Surrogate-model predictions for known or invented materials.

* RbAuAsSeS2 (space group C2/m): ML-r2SCAN+rVV10 shifted to the HSE06 gap static refractive index n(0) 2.5